Surrogate-model predictions

{"compound": "orthorhombic SiS2(110) on a cubic RuS2(100) substrate", "method": "ML-predicted r²SCAN+rVV10", "work of separation [J m⁻²]": 0.63}
{"compound": "P63/mmc Cd(10-10) on Pm-3m LaCd(110)", "method": "ML-predicted r²SCAN+rVV10", "work of separation [J m⁻²]": 1.72}
{"compound": "C2/m TaAs2(20-1) on Pm-3m CoGa(110)", "method": "ML-predicted r²SCAN+rVV10", "work of separation [J m⁻²]": 2.11}
{"compound": "rhombohedral Ca2PI(0001) on a tetragonal BaO2(110) substrate", "method": "ML-predicted r²SCAN+rVV10", "work of separation [J m⁻²]": 0.18}
{"compound": "fcc Cu(100) on an orthorhombic K2Se3(110) substrate", "method": "ML-predicted r²SCAN+rVV10", "remark": "this method failed a lab check: work of separation", "work of separation [J m⁻²]": 1.53}
{"compound": "Fm-3m Pb(100) on Pm-3m CsPbF3(100)", "method": "ML-predicted r²SCAN+rVV10", "remark": "this method failed a lab check: work of separation", "work of separation [J m⁻²]": 0.36}
{"compound": "tetragonal TiAl(110) on a fluorite-type HgF2(110) substrate", "method": "ML-predicted r²SCAN+rVV10", "remark": "this method failed a lab check: work of separation", "work of separation [J m⁻²]": 3.98}
{"compound": "P42/n Nb3Si(100) on P-421m BaSe3(100)", "method": "ML-predicted r²SCAN+rVV10", "remark": "this method failed a lab check: work of separation", "work of separation [J m⁻²]": 2.88}
{"compound": "Cmcm Hf3AlN(001) on R-3 CaSnF6(01-12)", "method": "ML-predicted r²SCAN+rVV10", "remark": "this method failed a lab check: work of separation", "work of separation [J m⁻²]": 3.45}
{"compound": "P6/mmm HfB2(11-20) on P63/mmc Ti2GaN(0001)", "method": "ML-predicted r²SCAN+rVV10", "work of separation [J m⁻²]": 4.81}
{"compound": "orthorhombic As2O5(101) on a trigonal SrMg2Bi2(0001) substrate", "method": "ML-predicted r²SCAN+rVV10", "work of separation [J m⁻²]": 2.15}
{"compound": "hexagonal Zr5Al3C(10-10) on an orthorhombic SrRuO3(010) substrate", "method": "ML-predicted r²SCAN+rVV10", "work of separation [J m⁻²]": 4.34}
{"compound": "Pt(001) on top of cubic perovskite-type SrMoO3(110)", "method": "ML-predicted r²SCAN+rVV10", "remark": "this method has passed no lab check, and failed one on pairs that react", "work of separation [J m⁻²]": 2.28}
{"compound": "cubic ScPt3(110) on an orthorhombic La2TiO5(001) substrate", "method": "ML-predicted r²SCAN+rVV10", "remark": "this method failed a lab check: work of separation", "work of separation [J m⁻²]": 2.12}
{"compound": "Cmcm ZrSi(010) on I4/mmm Sr3Ti2O7(001)", "method": "ML-predicted r²SCAN+rVV10", "remark": "this method failed a lab check: work of separation", "work of separation [J m⁻²]": 1.29}
{"compound": "Os(0001) on Y2SiO5(001) (X2 oxyorthosilicate structure)", "method": "ML-predicted r²SCAN+rVV10", "remark": "this method failed a lab check: a work of adhesion's change between two substrates", "work of separation [J m⁻²]": 1.13}
{"compound": "rhombohedral Sr2NI(10-14) on a cubic HfO2(110) substrate", "method": "ML-predicted r²SCAN+rVV10", "work of separation [J m⁻²]": 1.26}
{"compound": "trigonal MgBe2N2(0001) on a cubic ZnSe(111)B substrate", "method": "ML-predicted r²SCAN+rVV10", "work of separation [J m⁻²]": 0.6}
{"compound": "orthorhombic NiGe(101) on a cubic ZrO2(110) substrate", "method": "ML-predicted r²SCAN+rVV10", "remark": "this method failed a lab check: work of separation", "work of separation [J m⁻²]": 1.39}
{"compound": "L12 Ni3Si(100) on a tetragonal Ba2Nb5O9(001) substrate", "method": "ML-predicted r²SCAN+rVV10", "work of separation [J m⁻²]": 1.91}
{"compound": "Ag(111) on top of β-NaFeO2-type LiGaO2(010)", "method": "ML-predicted r²SCAN+rVV10", "remark": "this method failed a lab check: a work of adhesion's change between two substrates", "work of separation [J m⁻²]": 0.86}
{"compound": "hexagonal ZnO(10-10) on a rhombohedral ScAlCO(01-12) substrate", "method": "ML-predicted r²SCAN+rVV10", "work of separation [J m⁻²]": 1.58}
{"compound": "orthorhombic GaO2H(100) on a cubic KBr(100) substrate", "method": "ML-predicted r²SCAN+rVV10", "work of separation [J m⁻²]": 0.4}
{"compound": "hexagonal Cd(0001) on a zinc-blende AlSb(111)B substrate", "method": "ML-predicted r²SCAN+rVV10", "remark": "this method failed a lab check: work of separation", "work of separation [J m⁻²]": 0.94}
{"compound": "tetragonal Nb5Si3(101) on a B2 TbMg(110) substrate", "method": "ML-predicted r²SCAN+rVV10", "work of separation [J m⁻²]": 2.47}
{"compound": "Os(0001) on top of A-type sesquioxide-type La2O3(0001)", "method": "ML-predicted r²SCAN+rVV10", "remark": "this method failed a lab check: a work of adhesion's change between two substrates", "work of separation [J m⁻²]": 1.19}
{"compound": "trigonal Ag2F(10-10) on a cubic FeSi(110) substrate", "method": "ML-predicted r²SCAN+rVV10", "remark": "this method failed a lab check: work of separation", "work of separation [J m⁻²]": 2.09}
{"compound": "I-43d Y2C3(110) on F-43m ZnTe(110)", "method": "ML-predicted r²SCAN+rVV10", "remark": "this method failed a lab check: work of separation", "work of separation [J m⁻²]": 1.44}
{"compound": "tetragonal MnAl(001) on a tetragonal ZnSnP2(110) substrate", "method": "ML-predicted r²SCAN+rVV10", "remark": "this method failed a lab check: work of separation", "work of separation [J m⁻²]": 2.27}
{"compound": "P4/mmm NbIr(110) on Pnma TiB(210)", "method": "ML-predicted r²SCAN+rVV10", "work of separation [J m⁻²]": 4.95}
{"compound": "P6/mmm ZrB2(0001) on P-3m1 MgCl2(0001)", "method": "ML-predicted r²SCAN+rVV10", "remark": "this method failed a lab check: work of separation", "work of separation [J m⁻²]": 0.24}
{"compound": "P63/mmc NiAs(10-11) on Fm-3m Ag(100)", "method": "ML-predicted r²SCAN+rVV10", "work of separation [J m⁻²]": 1.98}